Learned estimates of DFT results for known or invented materials

With ML-r²SCAN, we obtain for a dilute Fe impurity in fcc Pd a heat of solution ΔH<sub>sol</sub> from the pure element of -0.8 eV. Calculations on ITZO glass (Zn:Sn:In = 57:33:10) with ML-r²SCAN+rVV10 (remark: a learned potential made the glass) yield a dens. of 6.2 g/cc. With ML-r²SCAN, we obtain for tetragonal Ti<sub>2</sub>NbO<sub>6</sub>(110) (P4<sub>2</sub>/mnm) a surface energy σ of 0.7 J/m². With ML-r²SCAN, we obtain for monoclinic Ba<sub>4</sub>Ga<sub>4</sub>Si<sub>2</sub>Ni<sub>5</sub> (C2/m) a plasma frequency of 2.8 eV. With ML-r²SCAN with HSE06 band edges, we obtain for a neodymium-for-aluminum substitution in monoclinic Al<sub>2</sub>Si<sub>2</sub>O<sub>7</sub> (C2/c) (remark: further charges may be stable; 4f levels left out) a (+/0) donor level above the valence band of 1.3 eV. With ML-r²SCAN+rVV10, we obtain for the B–Rb antisite pair in triclinic Rb<sub>4</sub>B<sub>9</sub>S<sub>9</sub> (P-1) (charge: 0) a swap energy ΔE<sub>swap</sub> for two nearby atoms of 4.3 eV. Calculations on rhombohedral NaNbO<sub>3</sub>(01-12) (R-3) with ML-r²SCAN yield a valence band maximum below the vacuum level of 6.4 eV. With ML-HSE, we obtain for a selenium-for-arsenic substitution in tetragonal MgAs<sub>4</sub> (P4<sub>1</sub>2<sub>1</sub>2) (remark: further charges may be stable) a (+/0) donor level above the valence band of 1.1 eV.